Estimated by a model fitted to DFT

When tetragonal NbTe₄ (100)/tetragonal TaAs (001) is calculated with ML-estimated r2SCAN+rVV10, the work of separation is 2.07 J/m².
We ran ML-estimated r2SCAN+rVV10 on P6/mmm YSi2(11-20) on Pnma Ca2GeO4(101) (remark: this method failed a lab check: work of separation) and found that its work of separation is 1.16 J/m².